Estimated by a model fitted to DFT

When SmRh(110)/FeAl₆(001) is calculated with ML-predicted r²SCAN+rVV10, the ideal work of separation is 3.02 J m-2.
We ran ML-predicted r²SCAN+rVV10 on Fd-3m Si(100) on Pm-3m KTaO3(100) and found that its ideal work of separation is 1.55 J m-2.
When Co₂Si(101)/ScSi(010) is calculated with ML-predicted r²SCAN+rVV10, the ideal work of separation is 3.38 J m-2.
When R-3m Y2C(10-14) on P4/mmm TiAl(110) is calculated with ML-predicted r²SCAN+rVV10, the ideal work of separation is 1.99 J m-2.
When CaZrO₃(010)/SrO(100) is calculated with ML-predicted r²SCAN+rVV10, the ideal work of separation is 1.04 J m-2.
We ran ML-predicted r²SCAN+rVV10 on Ta₂AlC(0001)/CuGaS₂(101) (remark: this method failed a lab check: work of separation) and found that its ideal work of separation is 2.88 J m-2.
We ran ML-predicted r²SCAN+rVV10 on CdSnAs₂(110)/NaBr(100) and found that its ideal work of separation is 0.27 J m-2.
When Mo₂C(010)/YB₁₂(111) is calculated with ML-predicted r²SCAN+rVV10, the ideal work of separation is 5.4 J m-2.
We ran ML-predicted r²SCAN+rVV10 on PdCoO₂(0001)/V₃Sb(110) and found that its ideal work of separation is 5.91 J m-2.
When Fd-3m LaNi2(110) on I4/mcm Mo5Ge3(110) is calculated with ML-predicted r²SCAN+rVV10, the ideal work of separation is 3.35 J m-2.
When Pm-3m HoRh(110) on Fm-3m K2Te(110) is calculated with ML-predicted r²SCAN+rVV10 (remark: this method failed a lab check: work of separation), the ideal work of separation is 0.81 J m-2.
When Co₂FeAl(100)/HoTl(100) is calculated with ML-predicted r²SCAN+rVV10, the ideal work of separation is 3.69 J m-2.
We ran ML-predicted r²SCAN+rVV10 on Nb₄AlC₃(0001)/Pb(111) and found that its ideal work of separation is 2.51 J m-2.
We ran ML-predicted r²SCAN+rVV10 on Ni₂Si(101)/PdGe(111) and found that its ideal work of separation is 2.77 J m-2.
When Ca(100)/AuSn(0001) is calculated with ML-predicted r²SCAN+rVV10, the ideal work of separation is 2.9 J m-2.
We ran ML-predicted r²SCAN+rVV10 on P63/mmc ZrNi3(0001) on P63/mmc WS2(0001) (remark: this method failed a lab check: work of separation) and found that its ideal work of separation is 1.72 J m-2.
When the WC-terminated ζ-Fe2N-structured W₂C(110)/Be(0001) interface is calculated with ML-predicted r²SCAN+rVV10 (remark: this method has passed no lab check, and failed one on pairs that react), the ideal work of separation is 3.75 J m-2.
When NdCd(111)/SrTiO₃(100) is calculated with ML-predicted r²SCAN+rVV10 (remark: this method failed a lab check: work of separation), the ideal work of separation is 2.31 J m-2.
We ran ML-predicted r²SCAN+rVV10 on Fm-3m NbC(100) on P63/mmc BaAgSb(10-12) (remark: this method failed a lab check: work of separation) and found that its ideal work of separation is 1.02 J m-2.
When Co₂AlSi₂(0001)/Sr(101̄1) is calculated with ML-predicted r²SCAN+rVV10, the ideal work of separation is 2.27 J m-2.
When Pnma ZrPtGe(001) on P6/mmm ThIr5(10-10) is calculated with ML-predicted r²SCAN+rVV10, the ideal work of separation is 3.92 J m-2.
We ran ML-predicted r²SCAN+rVV10 on NaCl(100)/LaInO₃(100) and found that its ideal work of separation is 0.52 J m-2.
When TiC(100)/NiSb(101̄0) is calculated with ML-predicted r²SCAN+rVV10, the ideal work of separation is 0.97 J m-2.
We ran ML-predicted r²SCAN+rVV10 on BaMg₂P₂(101̄1)/cubic C(111) and found that its ideal work of separation is 1.55 J m-2.